Estimates, from a fitted model

Columns: ML-estimated bandgap [electron-volts]; ML-estimated bulk modulus [GPa]; ML-estimated formation enthalpy [eV/atom]; ML-estimated room-temperature thermal conductivity [W/(m K)]; ML-estimated melting temperature [K]
Cd0.3Be0.7S = 4.03 90 -1.03 5.3 1622
thulium indium oxide Tm<sub>0.5</sub>In<sub>1.5</sub>O<sub>3</sub> = 3.33 170 -2.44 7.9 2249
MgSb0.02Ge0.98As2 = 1.48 62 -0.34 6.7 1045
ZnLaCuS3 = 2.24 64 -1.43 1.01 1361
tetragonal Sr<sub>2</sub>Mg<sub>0.98</sub>Cu<sub>0.02</sub>MoO<sub>6</sub> (No. 87) = 2.45 140 -2.88 3.84 2169
ScMnPO = 0.78 100 -2.09 4.93 1699
Rb0.2Tl0.8BiS2O8 = 3.81 37 -1.50 1.20 929
GaN<sub>0.81</sub>Sb<sub>0.19</sub> = 1.15 140 -0.44 15.5 1610